Learned estimates of DFT results for possibly hypothetical materials (not calculations).

ML-HSEsol gives rhombohedral ordered Hg0.5Zn0.5Te (R3m) an estimated band gap of 0.8 eV.